Estimates for ideal, clean interfaces

Task: estimate the ML-predicted r2SCAN+rVV10 result for a film of NbC(100) [Fm-3m] on SrHg(110) [Pm-3m].
Answer: work of separation 1.36 J/m²

Q: What does ML-predicted r2SCAN+rVV10 give for a film of MoTe2(001) [P2_1/m] on Cd(10-10) [P6_3/mmc]?
A: The work of separation is 0.55 J/m².